A fitted model's guesses (not calculations):

We ran ML-r2SCAN+rVV10 on a-WHfTiOx (W:Hf:Ti = 63:32:5) (remark: a learned potential made the glass) and found that its Young's modulus is 50.6 GPa.
We ran ML-r2SCAN+rVV10 on a-Cu–Si–C (4 at.% Cu, 87 at.% Si and 9 at.% C, density 2.151 g/cm³) (remark: a learned potential made the glass) and found that its Young's modulus is 111 GPa.
When amorphous As2Te77S21 is calculated with ML-r2SCAN+rVV10 (remark: a learned potential made the glass), the Young's modulus is 18.3 GPa.
When amorphous As69Sb3Te28 is calculated with ML-r2SCAN+rVV10 (remark: a learned potential made the glass), the Young's modulus is 23.8 GPa.
We ran ML-r2SCAN+rVV10 on amorphous Nb43La29Al28 oxide (remark: a learned potential made the glass) and found that its Young's modulus is 88 GPa.
When a-HfZrTaOx (Hf:Zr:Ta = 67:17:16) is calculated with ML-r2SCAN+rVV10 (remark: a learned potential made the glass), the Young's modulus is 141 GPa.
We ran ML-r2SCAN+rVV10 on a-SnTaMgZnOx (Sn:Ta:Mg:Zn = 61:19:11:9) (remark: a learned potential made the glass) and found that its Young's modulus is 120 GPa.
When a-La–As–S (59 at.% La, 24 at.% As and 17 at.% S) is calculated with ML-r2SCAN+rVV10 (remark: a learned potential made the glass), the Young's modulus is 48.6 GPa.
We ran ML-r2SCAN+rVV10 on a-ZnBiSnOx (Zn:Bi:Sn = 65:31:4) (remark: a learned potential made the glass) and found that its Young's modulus is 64 GPa.
We ran ML-r2SCAN+rVV10 on amorphous Nb51Pd49 oxide (remark: a learned potential made the glass) and found that its Young's modulus is 68 GPa.
We ran ML-r2SCAN+rVV10 on a-ScNbOx (Sc:Nb = 70:30) (remark: a learned potential made the glass) and found that its Young's modulus is 122 GPa.
When a-Ga–Ge–Si (31 at.% Ga, 13 at.% Ge and 56 at.% Si) is calculated with ML-r2SCAN+rVV10 (remark: a learned potential made the glass), the Young's modulus is 98 GPa.